Output of a DFT surrogate for real and hypothetical materials

We ran ML-r2SCAN+rVV10 on a-Ge–Se–S (43 at.% Ge, 6 at.% Se and 51 at.% S) (remark: a learned potential made the glass) and found that its elastic modulus is 27 GPa. When a-GeMgOx (Ge:Mg = 78:22) is calculated with ML-r2SCAN+rVV10 (remark: a learned potential made the glass), the elastic modulus is 68 GPa. We ran ML-r2SCAN+rVV10 on amorphous Ti68Zr25Mg7 oxide (remark: a learned potential made the glass) and found that its elastic modulus is 128 GPa. When amorphous In17Te27S22Se34 is calculated with ML-r2SCAN+rVV10 (remark: a learned potential made the glass), the elastic modulus is 23 GPa. We ran ML-r2SCAN+rVV10 on amorphous Hf63Ge15B13Zr9 oxide (remark: a learned potential made the glass) and found that its elastic modulus is 125 GPa. When a-Ge–Sb–Te–Se (16 at.% Ge, 24 at.% Sb, 22 at.% Te and 38 at.% Se) is calculated with ML-r2SCAN+rVV10 (remark: a learned potential made the glass), the elastic modulus is 20 GPa. We ran ML-r2SCAN+rVV10 on a-TaTeGeOx (Ta:Te:Ge = 79:15:6) (remark: a learned potential made the glass) and found that its elastic modulus is 84 GPa. We ran ML-r2SCAN+rVV10 on a-As–Sb–Se (22 at.% As, 18 at.% Sb and 60 at.% Se) (remark: a learned potential made the glass) and found that its elastic modulus is 17 GPa. When amorphous Ba–P alloy (76 at.% Ba and 24 at.% P) is calculated with ML-r2SCAN+rVV10 (remark: a learned potential made the glass), the elastic modulus is 19 GPa. When a-Cr–B–H (49 at.% Cr, 41 at.% B and 10 at.% H, mass density 2.221 g cm⁻³) is calculated with ML-r2SCAN+rVV10 (remark: a learned potential made the glass), the elastic modulus is 253 GPa. We ran ML-r2SCAN+rVV10 on a-In–Ge–As–Se (17 at.% In, 10 at.% Ge, 5 at.% As and 68 at.% Se) (remark: a learned potential made the glass) and found that its elastic modulus is 21 GPa. When amorphous Zr56Ga44 oxynitride with 52% N is calculated with ML-r2SCAN+rVV10 (remark: a learned potential made the glass), the elastic modulus is 137 GPa. We ran ML-r2SCAN+rVV10 on a-SiGeHfOx (Si:Ge:Hf = 56:35:9) (remark: a learned potential made the glass) and found that its elastic modulus is 60 GPa. We ran ML-r²SCAN on amorphous Co44H41Fe15 (remark: a learned potential made the glass; the modulus is about 15% above a fully relaxed glass's) and found that its elastic modulus is 137 GPa. We ran ML-r2SCAN+rVV10 on amorphous Si59B33Zr8 oxide (remark: a learned potential made the glass) and found that its elastic modulus is 50 GPa. When a-Hf-Al-Ga-O-N (cation ratio Hf:Al:Ga = 57:22:21, N/(N+O) = 0.5) is calculated with ML-r2SCAN+rVV10 (remark: a learned potential made the glass), the elastic modulus is 158 GPa.